Estimates from a network trained on simulations for materials that may not exist (not simulated directly):

Compound; Symmetry; Case; Theory; Result
LaY3S6; P21/m; at 300 K; ML-DFT-r2SCAN; isotopically pure lattice thermal conductivity 3.5 W/(m K)
Ca3RhGe3; Cmcm; -; ML-DFT-r2SCAN; phonon-limited resistivity at 300 K 60 μΩ cm